Estimates, from a fitted model

# ML-estimated C44 [gigapascals]
Au2VAl | 69
Fe0.4Mn0.6Si2.33 | 120
MnEr | 37
HfIn3 | 53
RhN [#186] | 100
Au0.6W0.4 | 76
Al0.8Co6.32W0.792Pd0.088 | 150
Cu2HoMn | 46